{"compound": "(SnO2)0.779(ZnO)0.123(SiO2)0.072(Ga2O3)0.026 glass", "method": "ML-r2SCAN+rVV10", "remark": "a learned potential made the glass", "Young's modulus of elasticity [GPa]": 120}
{"compound": "NbO on InAs(110)", "method": "ML-r2SCAN meta-GGA", "interfacial energy γ [J m⁻²]": -0.2}
{"compound": "TiAgAu2", "space_group": "P4/mmm", "method": "ML-HSE06 hybrid DFT", "estimated electronic band gap [eV]": 0.0}
{"compound": "Be4AlAsSe4", "space_group": "R3m", "system": "Se on Al's site", "method": "ML-r2SCAN with HSE06 band edges", "remark": "further charges may be stable", "(1+/0) level relative to the valence band maximum [eV]": 0.9}
{"compound": "cubic TiN(100)/monoclinic HfZrO4(10-2) [ferroelectric hafnia (210)] Schottky contact", "method": "ML-r2SCAN+rVV10 with HSE06 band edges", "remark": "this method failed a lab check", "electron Schottky barrier [eV]": 1.4}
{"compound": "Ca3Ag3Au", "space_group": "R-3", "method": "ML-r2SCAN meta-GGA", "ΔE_f [eV atom⁻¹]": -0.4}
{"compound": "(Al2O3)0.51(Ga2O3)0.43(Ta2O5)0.06 glass", "method": "ML-r2SCAN+rVV10", "remark": "a learned potential made the glass", "volumetric mass density [g cm⁻³]": 4.5}
{"compound": "α-CaF2(110) on orthorhombic ScAlN2(100) [wurtzite (11-20)]", "method": "ML-r2SCAN+rVV10 with HSE06 band edges", "ΔE_v (film relative to the substrate) [eV]": -5.0}
{"compound": "Pn-3m Ag2O(100) on Cmc21 Cs2Se3(010)", "method": "ML-r2SCAN+rVV10 with HSE06 band edges", "ΔE_v (film relative to the substrate) [eV]": 0.1}
{"compound": "tetragonal YPO4(110) on cubic BaZrO3(100)", "method": "ML-r2SCAN+rVV10 with HSE06 band edges", "ΔE_v (film relative to the substrate) [eV]": -1.4}
{"compound": "amorphous Si59Sr27Mg9Y5 oxide", "method": "an ML model of a learned potential", "volumetric mass density [g cm⁻³]": 3.2}
{"compound": "Gd2YN3", "space_group": "P-3m1", "method": "ML-r2SCAN meta-GGA", "estimated electronic band gap [eV]": 0.3}
{"compound": "Cd7Ge3O2", "space_group": "Cmmm", "system": "(0 1 0)-oriented surface", "method": "ML-RPBE", "RPBE-calculated hydrogen adsorption energy ΔE_H* [eV]": 0.0}
{"compound": "UZr5C6", "space_group": "C2/m", "system": "(10-1) surface", "method": "ML-r2SCAN meta-GGA", "surface formation energy [J m⁻²]": 1.6}
{"compound": "VPt in contact with Si(100), with interfacial C", "method": "ML-r2SCAN meta-GGA", "interfacial energy γ [J m⁻²]": 0.5}
{"compound": "Ti", "space_group": "Im-3m", "system": "isolated Cu solute atom", "method": "ML-r2SCAN meta-GGA", "enthalpy of solution from the pure element [eV]": 0.2}
{"compound": "ScWAs3", "space_group": "P1", "system": "(001) surface", "method": "ML-r2SCAN+rVV10", "surface formation energy [J m⁻²]": 1.0}
{"compound": "amorphous Si50Ir27Sr16Ta7 oxide", "method": "ML-r2SCAN+rVV10", "remark": "a learned potential made the glass", "ΔE_f [eV atom⁻¹]": -2.7}
{"compound": "film of trigonal MgCl2(0001) on cubic CoAl2O4(110), lattice match 2", "method": "ML-r2SCAN+rVV10", "remark": "this method failed a lab check", "work of interfacial separation [J m⁻²]": 0.2}
{"compound": "amorphous Si70Ta19Ti11 oxynitride with 35% N", "method": "ML-r2SCAN meta-GGA", "remark": "a learned potential made the glass", "formation energy E_f [eV atom⁻¹]": -2.2}
{"compound": "PbMnGeO4", "space_group": "Pnma", "system": "(1 0 0)-oriented surface, from the bulk band edges", "method": "ML-r2SCAN+U", "valence band maximum below the vacuum level [eV]": 4.6}
{"compound": "stack of two Al2Se5 monolayers", "method": "ML-r2SCAN+rVV10", "remark": "this method failed a lab check", "interlayer separation energy [J m⁻²]": 0.27}
{"compound": "TiSe2/BiOI monolayer", "method": "ML-r2SCAN+rVV10", "unrelaxed W_sep [J m⁻²]": 0.2}
{"compound": "Ag2MgGeTe2S2", "space_group": "C2", "system": "(1 0 0)-oriented surface", "method": "ML-r2SCAN+rVV10", "valence band maximum below the vacuum level [eV]": 5.2}